Surrogate-model predictions

[surrogate HSE06] ZnO, Y–C defect pair (Y_{Zn}–C_{Zn}): binding energy of the complex (neutral defects, energy cost of separating the pair) = 0.81 eV
[ML-predicted HSE06] monoclinic ZrO2 (P21/c), Te hopping between interstitial positions, q=0: migration barrier = 1.94 eV
[surrogate r²SCAN] Ge, Ru hopping between interstitial positions, q=+1: migration barrier = 0.56 eV
[ML-estimated HSE06] cubic BAs, H–Fe defect pair (H_{i}–Fe_{B}): binding energy of the complex ((Fe_{B}–H_{i}) (q = -1) formed from Fe_{B} (q = -1) + H_{i} (q = 0), energy cost of separating the pair) = 0.48 eV
[estimated HSE06] Si2N2O (Cmc21), vacancy–As defect pair (V_{N}–As_{Si}): binding energy of the complex ((As_{Si}–V_{N}) (q = +2) formed from As_{Si} (q = +1) + V_{N} (q = +1), energy cost of separating the pair) = 0.38 eV
[surrogate HSE06] diamond cubic Si (Fd-3m), interstitial Cr next to interstitial Cu (remark: shallow levels aren't counted): ε(+/0) − Ev = 1.07 eV
[surrogate HSE06] ordered Hf0.5Zr0.5O2 (Pc), Li–Be defect pair (Li_{Zr}–Be_{Hf}), atomically ordered alloy (remark: shallow levels aren't counted): ε(3-/5-) − Ev = 2.24 eV
[surrogate r²SCAN] rutile GeO2 (P42/mnm), Mn hopping between interstitial positions, q=+4: migration barrier = 1.52 eV
[estimated HSE06] ZnTe (F-43m), Se on Te's site next to interstitial O: binding energy of the complex (Fermi level at the valence band maximum, energy cost of separating the pair) = 0.23 eV
[ML-HSE06] GaN, vacancy–Si defect pair (V_{N}–Si_{Ga}): binding energy of the complex ((Si_{Ga}–V_{N}) (q = +1) formed from Si_{Ga} (q = +1) + V_{N} (q = 0), energy cost of separating the pair) = -0.27 eV
[surrogate HSE06] 4H-SiC (P63mc), Ta–Sc defect pair (Ta_{C}–Sc_{C}): binding energy of the complex ((Sc_{C}–Ta_{C}) (q = 0) formed from Sc_{C} (q = -1) + Ta_{C} (q = +1), energy cost of separating the pair) = 0.91 eV
[ML-estimated HSE06] hexagonal La2O3 (P-3m1), C–La defect pair (C_{i}–La_{O}): binding energy of the complex (neutral defects, energy cost of separating the pair) = 1.93 eV
[surrogate HSE06] GaAs, Li–Co defect pair (Li_{i}–Co_{i}) (remark: shallow levels aren't counted): ε(2+/0) − Ev = 1.26 eV
[surrogate HSE06] GaP, Se–Ag defect pair (Se_{P}–Ag_{Ga}): binding energy of the complex ((Ag_{Ga}–Se_{P}) (q = 0) formed from Ag_{Ga} (q = -1) + Se_{P} (q = +1), energy cost of separating the pair) = 0.72 eV
[ML-estimated HSE06] beta-Si3N4 (P63/m), Zn–Sn defect pair (Zn_{Si}–Sn_{Si}): binding energy of the complex ((Sn_{Si}–Zn_{Si}) (q = -2) formed from Sn_{Si} (q = 0) + Zn_{Si} (q = -2), energy cost of separating the pair) = -0.04 eV
[estimated HSE06] bixbyite In2O3 (Ia-3), Mg on In's site next to Mn on In's site: binding energy of the complex (Fermi level at the conduction band minimum, energy cost of separating the pair) = 0.03 eV
[ML-predicted r²SCAN] Pt, vacancy-assisted diffusion of substitutional Pd on Pt sites: migration barrier = 1.43 eV
[estimated HSE06] corundum (Al2O3), H–Mn defect pair (H_{i}–Mn_{Al}) (remark: shallow levels aren't counted): Ec − ε(3+/2+) = 7.78 eV
[ML-r²SCAN] TiN, vacancy-assisted diffusion of substitutional Cr on N sites: migration barrier = 3.56 eV
[ML-HSE06] MgO, F–C defect pair (F_{i}–C_{O}): binding energy of the complex (Fermi level in the middle of the gap, energy cost of separating the pair) = 1.22 eV
[ML-r²SCAN] rhombohedral LiTaO3 (R3c), B hopping between interstitial positions, q=-1: migration barrier = 1.36 eV
[ML-estimated HSE06] CdTe, S hopping between interstitial positions, q=+2: migration barrier = 0.77 eV
[ML-estimated r²SCAN] monoclinic HfO2 (P21/c), vacancy-assisted diffusion of substitutional C on O sites, q=+2: migration barrier = 2.41 eV
[ML-HSE06] α-quartz SiO2 (P3221), Se on O's site next to interstitial C (remark: shallow levels aren't counted): donor ionization energy (+/0) = 4.44 eV
[ML-estimated r²SCAN] NiSi2 (Fm-3m), C migration by the vacancy mechanism, fluorite-type, on Ni's site, paired with a vacancy of Ni: migration barrier = 2.68 eV
[ML-HSE06] HfSiO4 (I41/amd), N–C defect pair (N_{O}–C_{O}): binding energy of the complex ((C_{O}–N_{O}) (q = +5) formed from C_{O} (q = +4) + N_{O} (q = +1), energy cost of separating the pair) = 4.47 eV
[estimated HSE06] ZnSe, Y–N defect pair (Y_{Zn}–N_{Se}): binding energy of the complex ((N_{Se}–Y_{Zn}) (q = 0) formed from N_{Se} (q = -1) + Y_{Zn} (q = +1), energy cost of separating the pair) = 0.8 eV
[surrogate HSE06] cubic Y2O3, N–Cl defect pair (N_{O}–Cl_{O}) (remark: shallow levels aren't counted): Ec − ε(4+/3+) = 4.6 eV
[estimated HSE06] anatase TiO2, Be–Hf defect pair (Be_{i}–Hf_{Ti}): binding energy of the complex ((Hf_{Ti}–Be_{i}) (q = +2) formed from Hf_{Ti} (q = 0) + Be_{i} (q = +2), energy cost of separating the pair) = -0.09 eV
[ML-estimated HSE06] wurtzite BeO (P63mc), Ti–Ti defect pair (Ti_{Be}–Ti_{Be}) (remark: shallow levels aren't counted): ε(3+/2+) − Ev = 2.85 eV
[ML-HSE06] BN (F-43m), Ga on B's site next to Nb on B's site (remark: shallow levels aren't counted): ε(2+/+) − Ev = 2.74 eV
[ML-estimated r²SCAN] diamond-cubic C (Fd-3m), W hopping between interstitial positions, q=+2: migration barrier = 2.93 eV